| Crystal | Method | Remark | Result |
|---|---|---|---|
| In0.625Al0.25Ga0.125As/Al0.75Ga0.25As0.625Sb0.375 heterojunction (substrate: In0.9375Al0.0625P(001)) | ML-HSE06 with spin–orbit coupling | this method failed a lab check | valence band offset Ev(In0.625Al0.25Ga0.125As) − Ev(Al0.75Ga0.25As0.625Sb0.375) -0.11 eV |
| In0.25Al0.6875Ga0.0625P/AlP on AlP(110) | ML-HSE06 with spin–orbit coupling | this method failed a lab check | valence band offset Ev(In0.25Al0.6875Ga0.0625P) − Ev(AlP) 0.33 eV |
| GaSb/Zn0.3125Cd0.25Mg0.4375Se on GaAs0.375Sb0.625(110) | ML-HSE06 with spin–orbit coupling | this method failed a lab check | valence band offset Ev(GaSb) − Ev(Zn0.3125Cd0.25Mg0.4375Se) 2.13 eV |
| GaN/In0.0625Al0.9375N heterojunction (substrate: GaN(10−10)) | ML-HSE06 with spin–orbit coupling | this method failed a lab check | valence band offset Ev(GaN) − Ev(In0.0625Al0.9375N) 0.55 eV |
| In0.875Al0.125P/CdTe heterojunction (substrate: CdTe(001)) | ML-HSE06 with spin–orbit coupling | this method failed a lab check | valence band offset Ev(In0.875Al0.125P) − Ev(CdTe) 0.09 eV |
| In0.625Al0.375As0.8125P0.1875/In0.625Ga0.375As0.8125Sb0.1875 on Zn0.625Cd0.375Se(001) | ML-HSE06 with spin–orbit coupling | this method failed a lab check | valence band offset Ev(In0.625Al0.375As0.8125P0.1875) − Ev(In0.625Ga0.375As0.8125Sb0.1875) -0.58 eV |
| In0.5Ga0.5As0.4375P0.5625/Al0.375Ga0.625As heterojunction (substrate: GaAs(001)) | ML-HSE06 with spin–orbit coupling | this method failed a lab check | valence band offset Ev(In0.5Ga0.5As0.4375P0.5625) − Ev(Al0.375Ga0.625As) 0.05 eV |
| Al0.0625Ga0.9375As0.4375P0.5625/AlAs0.8125P0.1875 heterojunction (substrate: GaAs(001)) | ML-HSE06 with spin–orbit coupling | this method failed a lab check | valence band offset Ev(Al0.0625Ga0.9375As0.4375P0.5625) − Ev(AlAs0.8125P0.1875) 0.46 eV |
| Al0.5Ga0.5As0.25P0.75/GaP heterojunction (substrate: AlAs0.8125P0.1875(001)) | ML-HSE06 with spin–orbit coupling | this method failed a lab check | valence band offset Ev(Al0.5Ga0.5As0.25P0.75) − Ev(GaP) -0.22 eV |
| Si0.03125Ge0.96875/Si0.375Ge0.625 heterojunction (substrate: Si0.5Ge0.5(001)) | ML-HSE06 with spin–orbit coupling | this method failed a lab check | valence band offset Ev(Si0.03125Ge0.96875) − Ev(Si0.375Ge0.625) 0.36 eV |
| GaP0.3125Sb0.6875/InAs0.8125P0.1875 on MgSe(001) | ML-HSE06 with spin–orbit coupling | this method failed a lab check | valence band offset Ev(GaP0.3125Sb0.6875) − Ev(InAs0.8125P0.1875) 0.41 eV |
| AlP/In0.5Ga0.5As heterojunction (substrate: GaP(001)) | ML-HSE06 with spin–orbit coupling | this method failed a lab check | valence band offset Ev(AlP) − Ev(In0.5Ga0.5As) -1.47 eV |
| Hg0.4375Zn0.1875Mg0.375S/Hg0.375Mg0.625S heterojunction (substrate: InP(001)) | ML-HSE06 with spin–orbit coupling | this method failed a lab check | valence band offset Ev(Hg0.4375Zn0.1875Mg0.375S) − Ev(Hg0.375Mg0.625S) 0.18 eV |
| Al0.4375Ga0.5625As0.6875P0.3125/Hg0.5Zn0.5S heterojunction (substrate: ZnSe(001)) | ML-HSE06 with spin–orbit coupling | this method failed a lab check | valence band offset Ev(Al0.4375Ga0.5625As0.6875P0.3125) − Ev(Hg0.5Zn0.5S) 0.72 eV |
| In0.5625Al0.125Ga0.3125P/Cd0.5625Mg0.4375S0.5Se0.5 heterojunction (substrate: InP(001)) | ML-HSE06 with spin–orbit coupling | this method failed a lab check | valence band offset Ev(In0.5625Al0.125Ga0.3125P) − Ev(Cd0.5625Mg0.4375S0.5Se0.5) 1.03 eV |
| In0.25Al0.75As/MgS on InAs(001) | ML-HSE06 with spin–orbit coupling | this method failed a lab check | valence band offset Ev(In0.25Al0.75As) − Ev(MgS) 2.02 eV |
| AlAs0.3125Sb0.6875/InAs0.3125P0.6875 heterojunction (substrate: In0.625Al0.375As(001)) | ML-HSE06 with spin–orbit coupling | this method failed a lab check | valence band offset Ev(AlAs0.3125Sb0.6875) − Ev(InAs0.3125P0.6875) 0.42 eV |
| Al0.1875Ga0.8125As0.4375P0.5625/Zn0.875Mg0.125Se on GaP(110) | ML-HSE06 with spin–orbit coupling | this method failed a lab check | valence band offset Ev(Al0.1875Ga0.8125As0.4375P0.5625) − Ev(Zn0.875Mg0.125Se) 0.61 eV |
| Al0.3125Ga0.6875As0.75Sb0.25/In0.5Al0.5As heterojunction (substrate: GaAs(110)) | ML-HSE06 with spin–orbit coupling | this method failed a lab check | valence band offset Ev(Al0.3125Ga0.6875As0.75Sb0.25) − Ev(In0.5Al0.5As) 0.32 eV |
| In0.8125Ga0.1875As/AlAs0.25Sb0.75 heterojunction (substrate: In0.5625Ga0.4375As(001)) | ML-HSE06 with spin–orbit coupling | this method failed a lab check | valence band offset Ev(In0.8125Ga0.1875As) − Ev(AlAs0.25Sb0.75) -0.17 eV |
| In0.625Al0.1875Ga0.1875As/GaAs on GaAs(001) | ML-HSE06 with spin–orbit coupling | this method failed a lab check | valence band offset Ev(In0.625Al0.1875Ga0.1875As) − Ev(GaAs) 0.12 eV |
| Si0.21875Ge0.78125/In0.125Ga0.875P on ZnS(110) | ML-HSE06 with spin–orbit coupling | this method failed a lab check | valence band offset Ev(Si0.21875Ge0.78125) − Ev(In0.125Ga0.875P) 1.03 eV |
| In0.75Ga0.25As0.8125Sb0.1875/GaSb heterojunction (substrate: InAs0.875P0.125(001)) | ML-HSE06 with spin–orbit coupling | this method failed a lab check | valence band offset Ev(In0.75Ga0.25As0.8125Sb0.1875) − Ev(GaSb) -0.42 eV |
| Hg0.4375Cd0.5625Se0.8125Te0.1875/Al0.1875Ga0.8125Sb on GaSb(001) | ML-HSE06 with spin–orbit coupling | this method failed a lab check | valence band offset Ev(Hg0.4375Cd0.5625Se0.8125Te0.1875) − Ev(Al0.1875Ga0.8125Sb) -0.76 eV |
| MgSe/In0.75Ga0.25As heterojunction (substrate: In0.5625Al0.4375P(001)) | ML-HSE06 with spin–orbit coupling | this method failed a lab check | valence band offset Ev(MgSe) − Ev(In0.75Ga0.25As) -1.91 eV |
| Si0.78125Ge0.21875/Si0.46875Ge0.53125 heterojunction (substrate: Ge(001)) | ML-HSE06 with spin–orbit coupling | this method failed a lab check | valence band offset Ev(Si0.78125Ge0.21875) − Ev(Si0.46875Ge0.53125) -0.15 eV |
| GaAs/Al0.5625Ga0.4375As on In0.375Al0.625P(001) | ML-HSE06 with spin–orbit coupling | this method failed a lab check | valence band offset Ev(GaAs) − Ev(Al0.5625Ga0.4375As) 0.34 eV |
| AlAs0.1875P0.8125/AlAs heterojunction (substrate: GaAs(001)) | ML-HSE06 with spin–orbit coupling | this method failed a lab check | valence band offset Ev(AlAs0.1875P0.8125) − Ev(AlAs) -0.27 eV |
| In0.6875Ga0.3125As0.5625P0.4375/In0.4375Al0.5625As on InP(110) | ML-HSE06 with spin–orbit coupling | this method failed a lab check | valence band offset Ev(In0.6875Ga0.3125As0.5625P0.4375) − Ev(In0.4375Al0.5625As) 0.12 eV |
| GaAs0.875Sb0.125/Si on Si(110) | ML-HSE06 with spin–orbit coupling | this method failed a lab check | valence band offset Ev(GaAs0.875Sb0.125) − Ev(Si) 0.77 eV |
| Al0.3125Ga0.6875As0.8125P0.1875/In0.75Ga0.25As on GaSb(001) | ML-HSE06 with spin–orbit coupling | this method failed a lab check | valence band offset Ev(Al0.3125Ga0.6875As0.8125P0.1875) − Ev(In0.75Ga0.25As) 0.08 eV |
| Al0.25Ga0.75As0.6875Sb0.3125/Al0.75Ga0.25As heterojunction (substrate: In0.25Ga0.75As(001)) | ML-HSE06 with spin–orbit coupling | this method failed a lab check | valence band offset Ev(Al0.25Ga0.75As0.6875Sb0.3125) − Ev(Al0.75Ga0.25As) 0.62 eV |